ML-r2SCAN with hybrid band edges gives 4H-SiC with an a-Hf₀.₉Si₀.₁S₁.₄₅N₀.₃₆ overlayer (remark: a learned potential made the glass; this method failed a lab check) an electron barrier of 0.28 eV.
ML-r2SCAN with HSE06 band edges predicts that the Ta₅As₄/GaN(10-10) interface (remark: this method failed a lab check) has an electron barrier of 0.84 eV.
ML-r2SCAN meta-GGA predicts that Ba4AsN (P2/m) has a shear modulus of 5.4 GPa.
ML-r2SCAN with HSE06's shift predicts that amorphous Si58Y35Ca7 oxynitride with 53% N (remark: a learned potential made the glass; this method failed a lab check) has a predicted Tauc gap of 4.33 eV.
ML-r2SCAN meta-GGA gives BaGe6 on 3C-SiC(001) an interface energy of 1.22 J/m².
ML-r2SCAN meta-GGA predicts that a-ZrO₂ with an Ir₃Be metal gate (remark: a learned potential made the glass) has a unrelaxed work of separation of 2.69 J/m².
ML-r2SCAN+U predicts that CoSrO₂ (Pna2₁, orthorhombic) has a predicted band gap of 2.34 eV.
ML-r2SCAN meta-GGA predicts that LaYCo₃Ge₅ (Ibam, orthorhombic) has a predicted band gap of 0.00 eV.
ML-r2SCAN with HSE06's shift gives amorphous HfO₂-Ta₂O₅-Al₂O₃-ZrO₂ (molar ratio 59.4:20:9:11.6) (remark: a learned potential made the glass; this method failed a lab check) a predicted Tauc gap of 4.93 eV.
ML-r2SCAN meta-GGA gives the Ir–Zn antisite pair in Sc₄ZnSi₉Ir₃Pt₆ (I4/mmm, tetragonal) (charge: 0) an energy to exchange two nearby atoms of 0.70 eV.
ML-r2SCAN on a learned potential's paths gives tellurium diffusion via vacancies in WTeO₆ (Imma, orthorhombic) (ion charge: 2, path: the easiest) a migration barrier of 2.62 eV.
ML-r2SCAN meta-GGA gives the (110) surface of potassium niobium oxide (P2/c, monoclinic) (from the bulk band edges) an ionization energy of 6.08 eV.
ML-r2SCAN+rVV10 with HSE06 band edges predicts that Im-3m Nb(110) on I-42d CdGeAs2(110) (remark: this method failed a lab check) has an electron barrier of -0.12 eV.
ML-r2SCAN+rVV10 predicts that Ga₂SeS₄ (I4/m, tetragonal) (remark: without LO-TO splitting) has a highest zone-center phonon frequency of 410 cm-1.
ML-r2SCAN+rVV10 gives KCa₄Sb₃O (I4/mcm, tetragonal) (remark: without LO-TO splitting) a highest zone-center phonon frequency of 378 cm-1.
ML-HSE06 with spin–orbit coupling predicts that the interface of In₀.₅₆₂₅Al₀.₁₈₇₅Ga₀.₂₅As with InP, pseudomorphic on GaAs₀.₅₆₂₅Sb₀.₄₃₇₅(110) (remark: this method failed a lab check) has an electron barrier from the first layer into the second of 0.12 eV.